Surrogate-model predictions for materials that may not exist:

Formula & Functional & Remark & Schottky barrier Φn [eV] \\
\hline
Pt3In–Si(100) interface, with segregated P & ML-r2SCAN with HSE06 band edges & this method failed a lab check & 0.55 \\
TiAl on 4H-SiC(000-1) & ML-r2SCAN with HSE06 band edges & this method failed a lab check & 0.87 \\
Lu5Si3 on 6H-SiC(0001) & ML-r2SCAN with HSE06 band edges & this method failed a lab check & 0.94 \\
TaSn2 on InAlP2(001) & ML-r2SCAN with HSE06 band edges & this method failed a lab check & 1.21 \\
Ni2Ga3–4H-SiC(000-1) interface & ML-r2SCAN with HSE06 band edges & this method failed a lab check & 1.49 \\
MgIn–3C-SiC(100) interface & ML-r2SCAN with HSE06 band edges & this method failed a lab check & 0.39 \\
Mn3Si–4H-SiC(000-1) interface & ML-r2SCAN with HSE06 band edges & this method failed a lab check & 1.26 \\
Ti3AlC2 on InAlP2(110) & ML-r2SCAN with HSE06 band edges & this method failed a lab check & 0.87 \\